Estimates for ideal, clean interfaces

Mg2Sn (111) on SrHfO3 (010) / estimated r2SCAN+rVV10 / work per unit area to separate the interface into two free surfaces: 1.2 J m-2
In2Si2O7 (010) on Cs2PtCl6 (111) / estimated r2SCAN+rVV10 / work per unit area to separate the interface into two free surfaces: 0.6 J m-2
In (101) deposited on andalusite-structured Al2SiO5 (001) / estimated r2SCAN+rVV10 (remark: this method failed a lab check: a work of adhesion's change between two substrates) / reversible work per unit area to separate the interface into two free surfaces: 0.8 J m-2
Pm-3m YZn(110) on I4/mcm W5Si3(100) / estimated r2SCAN+rVV10 / work per unit area to separate the interface into two free surfaces: 2.6 J m-2
P4/mbm Nb3Si2(100) on Fm-3m Rb2Se(111) / estimated r2SCAN+rVV10 (remark: this method failed a lab check: work of separation) / work per unit area to separate the interface into two free surfaces: 0.9 J m-2
P63/mmc NiAs(10-11) on Cmc21 Al4CO4(010) / estimated r2SCAN+rVV10 (remark: this method failed a lab check: work of separation) / work per unit area to separate the interface into two free surfaces: 1 J m-2
TaN (11-20) [P-6m2] on InAs (111)A / estimated r2SCAN+rVV10 (remark: this method failed a lab check: work of separation) / work per unit area to separate the interface into two free surfaces: 1.7 J m-2
Fm-3m NiSi2(111) on R-3m RbHoO2(0001) / estimated r2SCAN+rVV10 (remark: this method failed a lab check: work of separation) / work per unit area to separate the interface into two free surfaces: 0.5 J m-2
Ni3Se2 (01-12) on SrHfO3 (001) / estimated r2SCAN+rVV10 (remark: this method failed a lab check: work of separation) / work per unit area to separate the interface into two free surfaces: 0.9 J m-2
Pt2Si (100) on NiFe2O4 (100) [spinel (110)] / estimated r2SCAN+rVV10 (remark: this method failed a lab check: work of separation) / work per unit area to separate the interface into two free surfaces: 1.7 J m-2
Ti3SiC2 (0001) on SrMg2Sb2 (0001) / estimated r2SCAN+rVV10 (remark: this method failed a lab check: work of separation) / work per unit area to separate the interface into two free surfaces: 2.1 J m-2
BeSe (100) on tetragonal ZrO2 (001) / estimated r2SCAN+rVV10 / work per unit area to separate the interface into two free surfaces: 2 J m-2
Ir (110) on ε-GaSe (0001) / estimated r2SCAN+rVV10 (remark: this method failed a lab check: work of separation) / work per unit area to separate the interface into two free surfaces: 1.3 J m-2
HfSi2 (001) on NaMgAs (001) / estimated r2SCAN+rVV10 (remark: this method failed a lab check: work of separation) / work per unit area to separate the interface into two free surfaces: 0.5 J m-2
NbB2 (0001) on 6H SiC (0001)A / estimated r2SCAN+rVV10 (remark: this method failed a lab check: work of separation) / work per unit area to separate the interface into two free surfaces: 5.2 J m-2
NaMgF3 (001) on Sr2Ta2O7 (010) / estimated r2SCAN+rVV10 / work per unit area to separate the interface into two free surfaces: 0.8 J m-2
P-31m Ta2N(10-10) on Pnma NdGaO3(110) / estimated r2SCAN+rVV10 (remark: this method failed a lab check: work of separation) / work per unit area to separate the interface into two free surfaces: 2.5 J m-2
LiPd (0001) on Nb2Se3 (10-1) / estimated r2SCAN+rVV10 / work per unit area to separate the interface into two free surfaces: 1.7 J m-2
P63/mcm Sc5Ge3(10-11) on Im-3m Nb(110) / estimated r2SCAN+rVV10 / work per unit area to separate the interface into two free surfaces: 2.9 J m-2
Fddd SrN6(011) on Pnma PrScO3(001) / estimated r2SCAN+rVV10 / work per unit area to separate the interface into two free surfaces: 1.2 J m-2
R3m NiS(11-20) on R-3m NaHF2(01-12) / estimated r2SCAN+rVV10 (remark: this method failed a lab check: work of separation) / work per unit area to separate the interface into two free surfaces: 0.3 J m-2
NiB (010) on Mo (110) / estimated r2SCAN+rVV10 / work per unit area to separate the interface into two free surfaces: 4.4 J m-2
YPd3 (100) on Li3TaO4 (001) / estimated r2SCAN+rVV10 (remark: this method failed a lab check: work of separation) / work per unit area to separate the interface into two free surfaces: 1.6 J m-2
BaSnO3 (100) on AgLaOS (001) / estimated r2SCAN+rVV10 / work per unit area to separate the interface into two free surfaces: 1.3 J m-2